Estimates from a network trained on simulations for known or invented materials

[ML-r2SCAN with HSE06 band edges] orthorhombic Ag₃PS₄ in Pmn2₁, Vac_Ag (remark: further charges may be stable): transition level above valence band (0/-1) = 0.12 eV
[ML-r2SCAN with HSE06 band edges] Ca3GaN3 in P21/c, Mn on Ga's site (remark: further charges may be stable): transition level above valence band (0/-1) = 2.20 eV
[ML-HSE06] trigonal lithium chromium telluride (LiCrTe₂) in P3̄m1, Li_Cr (remark: further charges may be stable): transition level above valence band (0/-1) = 0.02 eV
[ML-r2SCAN+rVV10 with HSE06 band edges] orthorhombic KCuHfSeS₂ in Cmcm, Cu_Hf (remark: further charges may be stable): transition level above valence band (0/-1) = 0.06 eV
[ML-r2SCAN with HSE06 band edges] YBiO3 in R3c, Zr on Y's site (remark: further charges may be stable): transition level above valence band (0/-1) = 3.45 eV
[ML-r2SCAN+rVV10 with HSE06 band edges] Cu2WS4 in I-42m, P on S's site (remark: further charges may be stable): transition level above valence band (0/-1) = 1.20 eV
[ML-HSE06] monoclinic strontium indium oxide (Sr₂In₂O₅) in C2/m, N_O (remark: further charges may be stable): transition level above valence band (0/-1) = 1.53 eV
[ML-r2SCAN with HSE06 band edges] cubic lutetium oxide (Lu₂O₃) in Ia3̄, Mg_Lu (remark: further charges may be stable): transition level above valence band (0/-1) = 1.05 eV
[ML-DD-RSH-CAM] Mg2Si2As3P in C2, Pb on Si's site (remark: further charges may be stable): transition level above valence band (0/-1) = 1.80 eV
[ML-HSE06] trigonal palladium hafnium fluoride (PdHfF₆) in P3̄1c, Ca_Hf (remark: further charges may be stable): transition level above valence band (0/-1) = 0.89 eV
[ML-PBE0] cubic yttrium oxide (Y₂O₃) in Ia3̄, Ti_Y (remark: further charges may be stable): transition level above valence band (0/-1) = 5.36 eV
[ML-r2SCAN with HSE06 band edges] cubic ordered Ga₀.₇₅Al₀.₂₅N in P4̄3m, Mn_Al (remark: further charges may be stable): transition level above valence band (0/-1) = 2.41 eV
[ML-r2SCAN with HSE06 band edges] orthorhombic CaGaO(BO₃) in Ccc2, Be_B (remark: further charges may be stable): transition level above valence band (0/-1) = 1.85 eV
[ML-r2SCAN+rVV10 with HSE06 band edges] rhombohedral bismuth iodide (BiI₃) in R3̄, Vac_Bi (remark: further charges may be stable): transition level above valence band (0/-1) = 1.04 eV
[ML-r2SCAN with HSE06 band edges] AlOF in R-3m, interstitial Al (remark: further charges may be stable): transition level above valence band (0/-1) = 7.09 eV
[ML-HSE06] tetragonal Sr₄SbAsO in I4mm, Co_Sr (remark: further charges may be stable): transition level above valence band (0/-1) = 1.09 eV
[ML-r2SCAN with HSE06 band edges] La3VSe4 in P-43m, V vacancy (remark: further charges may be stable): transition level above valence band (0/-1) = 0.53 eV
[ML-r2SCAN with HSE06 band edges] trigonal Rb₂GeF₆, Vac_Rb (remark: further charges may be stable): transition level above valence band (0/-1) = 2.43 eV
[ML-HSE06] orthorhombic bismuth copper sulfide (BiCuS₃) in Pnma, Vac_S (remark: further charges may be stable): transition level above valence band (0/-1) = 0.65 eV
[ML-r2SCAN+rVV10 with HSE06 band edges] Ge2TeSe in R3m, Al on Ge's site (remark: further charges may be stable): transition level above valence band (0/-1) = 0.04 eV
[ML-HSE06] cubic CsScGe₂Se₄S₂ in P2₁3, Vac_Cs (remark: further charges may be stable): transition level above valence band (0/-1) = 0.43 eV
[ML-DD-RSH-CAM] cubic Cu₃N, Vac_N (remark: further charges may be stable): transition level above valence band (0/-1) = 1.20 eV
[ML-r2SCAN with HSE06 band edges] Sr3Ga2O6 in P1, Ga vacancy (remark: further charges may be stable): transition level above valence band (0/-1) = 1.73 eV
[ML-DD-RSH-CAM] orthorhombic zinc beryllium oxide (Zn₃BeO₄) in Pmn2₁, Ga_Be (remark: further charges may be stable): transition level above valence band (0/-1) = 5.38 eV
[ML-r2SCAN with HSE06 band edges] MgTa2O6 in P42/mnm, N on O's site (remark: further charges may be stable): transition level above valence band (0/-1) = 1.47 eV
[ML-r2SCAN with HSE06 band edges] cubic copper vanadium selenide (Cu₃VSe₄) in P4̄3m, Mn_Cu (remark: further charges may be stable): transition level above valence band (0/-1) = 1.03 eV
[ML-HSE06] trigonal bismuth magnesium oxide (Bi₂Mg₄O₉) in P3̄c1, Li_Mg (remark: further charges may be stable): transition level above valence band (0/-1) = 0.91 eV
[ML-HSE06] orthorhombic BaCa₃ScIn₃F₂₀ in Fddd, Fᵢ (remark: further charges may be stable): transition level above valence band (0/-1) = 1.99 eV
[ML-r2SCAN with HSE06 band edges] Ca6PoO8 in Fm-3m, Cl on O's site (remark: further charges may be stable): transition level above valence band (0/-1) = 3.02 eV
[ML-HSE06] Sr2TiO3F2 in P4/nmm, N on O's site (remark: further charges may be stable): transition level above valence band (0/-1) = 1.87 eV
[ML-r2SCAN with HSE06 band edges] orthorhombic CaF₂, Li_Ca (remark: further charges may be stable): transition level above valence band (0/-1) = 2.31 eV
[ML-r2SCAN with HSE06 band edges] monoclinic copper mercury indium sulfide (Cu₂HgIn₂S₅) in Cm, Ga_S (remark: further charges may be stable): transition level above valence band (0/-1) = 0.54 eV